A fitted model's guesses for real and hypothetical materials:

hexagonal AuSn (10-10)/hexagonal LaCu2 (10-11) junction, lattice match 2 / ML-r2SCAN+rVV10 (remark: this method failed a lab check) / work of separation: 2.11 J/m²
rhombohedral AgScO2 (01-12)/hexagonal InGaO3 (11-20) junction / ML-r2SCAN+rVV10 (remark: this method failed a lab check) / work of separation: 1.32 J/m²
fcc Al (110)/fcc Au (111) junction, lattice match 3 / ML-r2SCAN+rVV10 (remark: this method failed a lab check) / work of separation: 2.49 J/m²
rhombohedral PdCoO2 (0001)/tetragonal SrO2 (001) junction / ML-r2SCAN+rVV10 (remark: this method failed a lab check) / work of separation: 2.52 J/m²
orthorhombic ThS2 (100)/tetragonal CsN3 (112) junction / ML-r2SCAN+rVV10 (remark: this method failed a lab check) / work of separation: 0.50 J/m²
Fm-3m Pd(100) on Pbcn W2C(111) / ML-r2SCAN+rVV10 (remark: this method failed a lab check) / work of separation: 4.75 J/m²
trigonal Sc2C (01-11)/tetragonal Hf3Te2 (001) junction / ML-r2SCAN+rVV10 (remark: this method failed a lab check) / work of separation: 0.94 J/m²
hexagonal GaN (0001)A/hexagonal LaSeF (0001) junction / ML-r2SCAN+rVV10 (remark: this method failed a lab check) / work of separation: 1.79 J/m²
tetragonal YSi2 (001)/cubic BeSe (100) junction / ML-r2SCAN+rVV10 (remark: this method failed a lab check) / work of separation: 0.98 J/m²
cubic Xe (111)/orthorhombic GeAsSe (001) junction / ML-r2SCAN+rVV10 (remark: this method failed a lab check) / work of separation: 0.16 J/m²
fcc Au (111)/cubic NiAl (110) junction, lattice match 2 / ML-r2SCAN+rVV10 (remark: this method failed a lab check) / work of separation: 2.76 J/m²
P6222 NbSi2(0001) on Pnma LaInO3(110) / ML-r2SCAN+rVV10 (remark: this method failed a lab check) / work of separation: 1.91 J/m²
rhombohedral Ca2Pt3O8 (0001)/tetragonal CuGaSe2 (101) junction / ML-r2SCAN+rVV10 (remark: this method failed a lab check) / work of separation: 0.62 J/m²
orthorhombic YF3 (010)/trigonal Ge2Sb2Te5 (0001) junction / ML-r2SCAN+rVV10 (remark: this method failed a lab check) / work of separation: 0.25 J/m²
cubic GaP (111)A/hexagonal WSe2 (0001) junction / ML-r2SCAN+rVV10 (remark: this method failed a lab check) / work of separation: 0.40 J/m²
cubic SrMg (111)/orthorhombic CaNb2O4 (100) junction / ML-r2SCAN+rVV10 (remark: this method failed a lab check) / work of separation: 1.39 J/m²